Surrogate-model predictions for possibly hypothetical materials

ML-HSE06 + SOC predicts that the In0.25Al0.75As0.3125P0.6875–HgMgS (12.5% Hg) heterointerface, coherently strained to (001)-oriented GaAs0.8125Sb0.1875 (remark: this method failed a lab check) has a CBO (Hg0.125Mg0.875S relative to In0.25Al0.75As0.3125P0.6875) of -0.09 eV.